# Machine-learning estimates for possibly hypothetical materials

- Sc3Cu2Ga (space group P4/mmm): ML-r2SCAN total solar absorptance of an opaque surface 46 %
- AgTa2F12 (space group P-1): ML-r2SCAN+rVV10 B/G 2.3
- Zn(N3)2 (space group P21/c), Si on N's site: ML-r2SCAN+rVV10 with HSE06 band edges (remark: further charges may be stable) (0/1-) CTL below the CBM 2.6 eV
- AgIn2PSe2 (space group I-4m2), interstitial H, in the growth that favours it most: ML-r2SCAN+rVV10 with HSE06 band edges (remark: further charges may be stable) E_form at the VBM (q = +1) 0.8 eV
- WMnCo2Ir2Al2 (space group P-4m2): ML-r2SCAN σ_abs/V for a small spherical nanoparticle in water at λ = 700–1350 nm 3.3 μm²/μm³
- W(110) on OsB2(110) (ruthenium diboride structure): ML-r2SCAN+rVV10 (remark: this method failed a lab check) W_adh (upper limit 2 × metal surface energy) 5 J m⁻²
- Fm-3m SrF2(110) on an I-42d ZnSnAs2(100) substrate: ML-r2SCAN+rVV10 shortest film–substrate distance 2.1 Å
- CuY27Ni53 (space group P-6m2): ML-r2SCAN D(E_F) 0.7 per eV per atom
- AuAgZn6 (space group Cm): ML-r2SCAN elastic stiffness constant C11 156 GPa
- CsNpNbO6 (space group Imma): ML-r2SCAN average volume per atom 17 A^3/atom
- NbZn2Si2 (space group C2/m): ML-r2SCAN ρ × λ (worst axis) 29 ×10⁻¹⁶ Ω m²
- ThNF (space group Pmmn): ML-r2SCAN+rVV10 phonon contribution to the Helmholtz free energy (T = 298 K) 14 meV/atom